Surrogate-model predictions

I-42d cadmium silicon arsenide (110) with a P-6m2 tungsten mononitride (10-10) overlayer
functional: surrogate r2SCAN+rVV10
remark: this method failed a lab check: work of separation
work of interfacial separation: 0.4 J m-2